At the ML model of a dielectric-dependent hybrid with spin–orbit coupling level, β-Al0.5In0.25Ga1.25O3/β-Al1.5In0.5O3 on β-Al0.25In0.25Ga1.5O3(010) (remark: this method failed a lab check) shows a CBO (β-Al1.5In0.5O3 relative to β-Al0.5In0.25Ga1.25O3) of 0.59 eV.
At the ML-r²SCAN+rVV10 level, MgScAlO4 (space group R3m) shows an enthalpy of formation of -3.44 eV atom⁻¹.
At the ML-DFT-r2SCAN level, Ba3AgN (space group Pm-3m) shows a modulus of rigidity (G) of 15.5 GPa.
According to ML-r²SCAN+rVV10, amorphous P0.47Ta0.38Mg0.15O2.27 (remark: a learned potential made the glass) has a mass per unit volume of 4.69 g/cc.
At the ML-r²SCAN with HSE06 band edges level, Ga on Li's site in LiTl2ZnAlS4 (space group C222) (in the growth that favours it most) (remark: further charges may be stable) shows an E_form (E_F at midgap) of 0.54 eV.
According to ML-HSE06 with spin–orbit coupling, ZnSe/Ge0.96875Sn0.03125 on Si0.21875Ge0.78125(001) (remark: this method failed a lab check) has a VBO (ZnSe relative to Ge0.96875Sn0.03125) of -1.57 eV.
According to ML-HSE06 with spin–orbit coupling, the AlGaSb (75% Al)–InAsSb (12.5% Sb) heterointerface grown on Al0.5Ga0.5Sb(001) (remark: this method failed a lab check) has a CBO (InAs0.875Sb0.125 relative to Al0.75Ga0.25Sb) of -1.41 eV.
According to ML-DFT-r2SCAN, a (111)-oriented surface of Ca3P14 (space group P21/c) has an IP of 5.10 eV.
At the ML-r²SCAN+rVV10 level, Na2SiS3 (space group Cmc21) shows a B_0 of 32.2 GPa.
At the ML-DFT-HSE06 level, amorphous Al73Si17Ti10 oxide (remark: a learned potential made the glass) shows an estimated E_g (with band tails) of 4.52 eV.
At the ML-r²SCAN+rVV10 level, amorphous B0.4Ga0.27Sn0.22Si0.11O1.66 (remark: a learned potential made the glass) shows a mass per unit volume of 4.01 g/cc.
At the ML-DFT-r2SCAN level, a (013)-oriented surface of Ba3P2Sn2 (space group Immm) shows a vacuum work function of 2.65 eV.
According to ML-DFT-r2SCAN, the (110) surface of NaPd2Co3 (space group Imm2) has a vacuum work function of 3.55 eV.
At the ML-DFT-r2SCAN level, Ca4Y3Sc2GaAg2 (space group P4/mmm) shows a ħω_p of 2.06 eV.
According to ML-r²SCAN+rVV10, a (100)-oriented surface of Sr2BaSb2 (space group Cmc21) (from the bulk band edges) has an IP of 3.87 eV.
According to ML-DFT-HSE06, iron incorporated on the magnesium sublattice in AlMgMoO4 (space group Cmcm) (remark: further charges may be stable) has an E(0/-) - E_VBM of 3.65 eV.
According to ML-r²SCAN+rVV10, Li9Te2SF3 (space group P-4) has an estimated bandgap of 3.67 eV.
According to ML-DFT-HSE06, Mg on In's site in In(SeO3)(OH) (space group P-1) (remark: further charges may be stable) has an E(0/-) - E_VBM of 0.90 eV.
At the ML-r²SCAN+U level, VB4AsC2O12 (space group C222) shows an effective mass of holes of 9.8 m_0.
According to an ML model of a dielectric-dependent hybrid with spin–orbit coupling, Ba0.5Sr0.5Hf0.25Ti0.75O3/PbSnO3 on Ba0.5Pb0.5TiO3(001) (remark: this method failed a lab check) has a VBO (Ba0.5Sr0.5Hf0.25Ti0.75O3 relative to PbSnO3) of -0.43 eV.
According to ML-r²SCAN with HSE06 band edges, selenium incorporated on the phosphorus sublattice in AlSnP3 (space group Pnma) (defect formation energy minimized over growth conditions) (remark: further charges may be stable) has an E_form (E_F at midgap) of 0.75 eV.
According to ML-DFT-HSE06, Al on C's site in C (space group Fd-3m) (remark: further charges may be stable) has an E(+/0) - E_VBM of 0.24 eV.
At the ML-DFT-r2SCAN level, the (110) surface of Sc4Zr3O12 (space group P1) shows a surface energy γ of 1.23 J/m2.
According to ML-r²SCAN+rVV10 with HSE06 band edges, R3m BaTiO3(11-20) on P-6m2 GaSe(0001) has a VBO (BaTiO3 relative to GaSe) of -1.68 eV.
At the ML-DFT-r2SCAN level, SiTeSe (space group Cc) shows an optical dielectric constant calculated with r2SCAN of 6.22.
At the ML-r²SCAN+rVV10 level, the (013) surface of CaY4Bi5 (space group Immm) shows a surface energy γ of 0.75 J/m2.
According to ML-r²SCAN+U, a neutral missing oxygen atom in TeMoO4 (space group Cmmm) (O-rich regime) has an energy of formation of 2.95 eV.
At the ML-r²SCAN, without spin-orbit coupling, over all directions level, ordered In0.4Al0.6N (space group P63mc) shows an electron effective mass m* of 0.238 m_0.
According to ML-r²SCAN+rVV10 with HSE06 band edges, a full-Heusler Co2FeAl(110) contact on tetragonal AgLaOS(102) (remark: this method failed a lab check) has a barrier height Φ_Bn of 0.82 eV.
According to ML-r²SCAN with HSE06 band edges, lithium incorporated on the beryllium sublattice in Zn2BeO3 (space group Imm2) (remark: further charges may be stable) has an E(0/-) - E_VBM of 0.66 eV.
At the ML-DFT-r2SCAN level, the crystalline TaHfN2–HfSiO4 interface (remark: a learned potential made the glass; this method failed a lab check) shows an effective gate work function φ_m,eff of 4.68 eV.
At the ML-DFT-PBEsol level, Fe6Pd5Au (space group Immm) shows a ρ(300 K) of 3.90 μΩ·cm.